Calculated results with some random noise added

HfZrO4 [Pc], 1NN complex of a single H interstitial with a single Y atom replacing Hf, an ordered alloy; approximate HSE06; energy gain upon Y_Hf(0) + H_i(+1) → Y_Hf–H_i(+1): 0.06 eV
monoclinic HfO2 [P21/c], nearest-neighbour pair of F occupying one O site and In occupying one Hf site; approximate HSE06; complex binding energy for total charge 0: 0.47 eV